formula  space group  system  functional  result
RbMgAlP2  Cccm  temperature: 300  ML-DFT-r2SCAN  average LTC at 300 K excluding isotope scattering, from r2SCAN Boltzmann transport calculations 4.0 W/mK
Sr5SnS6  C2/m  -  ML-r2SCAN+rVV10  average LTC at 300 K excluding isotope scattering, from r2SCAN Boltzmann transport calculations 2.95 W/mK
Rb2SrLaAlBr10  C2/c, monoclinic  300 K  ML-DFT-r2SCAN  phonon thermal conductivity of the isotopically pure crystal 0.254 W/mK
Bi2MgMnO6  R3  at 300 K  ML-r2SCAN+U  phonon thermal conductivity of the isotopically pure crystal 3.5 W/mK
Tl4ScIn3S8  Cc, monoclinic  -  ML-DFT-r2SCAN  average LTC at 300 K excluding isotope scattering, from r2SCAN Boltzmann transport calculations 0.36 W/mK
BaCu2Ni2O5  Cc, monoclinic  300 K  ML-DFT-r2SCAN  phonon thermal conductivity of the isotopically pure crystal 3.00 W/mK
SrCaAl2Ga2Sb4O14  R32, rhombohedral  300 K  ML-DFT-r2SCAN  phonon thermal conductivity of the isotopically pure crystal 3.03 W/mK
C6H18N8O6S2  P-1, triclinic  -  ML-DFT-r2SCAN  average LTC at 300 K excluding isotope scattering, from r2SCAN Boltzmann transport calculations 1.84 W/mK
BaHg2O2Cl2  P4/mbm, tetragonal  300 K  ML-DFT-r2SCAN  phonon thermal conductivity of the isotopically pure crystal 1.17 W/mK
HoTiPo3Cl  C2/m, monoclinic  300 K  ML-DFT-r2SCAN  phonon thermal conductivity of the isotopically pure crystal 1.14 W/mK
CsBa2SrAgMoS7  P3m1, trigonal  temperature: 300  ML-r2SCAN+rVV10  average LTC at 300 K excluding isotope scattering, from r2SCAN Boltzmann transport calculations 0.68 W/mK
CeCuGe2Te3Se2  C2, monoclinic  temperature: 300  ML-r2SCAN+rVV10  average LTC at 300 K excluding isotope scattering, from r2SCAN Boltzmann transport calculations 0.96 W/mK
BaMgPt2O6  Pnma  at 300 K  ML-r2SCAN+U  phonon thermal conductivity of the isotopically pure crystal 10.0 W/mK
Sr6ZrO8  I212121, orthorhombic  -  ML-DFT-r2SCAN  average LTC at 300 K excluding isotope scattering, from r2SCAN Boltzmann transport calculations 4.4 W/mK
Ba5Te4Se  Immm, orthorhombic  300 K  ML-r2SCAN+rVV10  phonon thermal conductivity of the isotopically pure crystal 5.1 W/mK
SrCd7Si7O23  R3m, rhombohedral  300 K  ML-DFT-r2SCAN  phonon thermal conductivity of the isotopically pure crystal 1.27 W/mK
SrSb2O6  P-31m, trigonal  -  ML-DFT-r2SCAN  average LTC at 300 K excluding isotope scattering, from r2SCAN Boltzmann transport calculations 10.7 W/mK
Sr2Tb9U4Ga3Fe3S31  P-1, triclinic  temperature: 300  ML-DFT-r2SCAN  average LTC at 300 K excluding isotope scattering, from r2SCAN Boltzmann transport calculations 0.95 W/mK
SrHfNi2Sb2  P-4m2, tetragonal  temperature: 300  ML-DFT-r2SCAN  average LTC at 300 K excluding isotope scattering, from r2SCAN Boltzmann transport calculations 4.5 W/mK
Mg6TiO8  Fm-3m, cubic  300 K  ML-DFT-r2SCAN  phonon thermal conductivity of the isotopically pure crystal 13.1 W/mK
Zn2WS4  P-42m, tetragonal  300 K  ML-r2SCAN+rVV10  phonon thermal conductivity of the isotopically pure crystal 9.8 W/mK
KCrO  I4/mmm, tetragonal  -  ML-DFT-r2SCAN  average LTC at 300 K excluding isotope scattering, from r2SCAN Boltzmann transport calculations 4.5 W/mK
MgAl2Se4  P-3m1  temperature: 300  ML-r2SCAN+rVV10  average LTC at 300 K excluding isotope scattering, from r2SCAN Boltzmann transport calculations 10.8 W/mK
Er6CoBr10  P-1, triclinic  300 K  ML-r2SCAN+rVV10  phonon thermal conductivity of the isotopically pure crystal 0.88 W/mK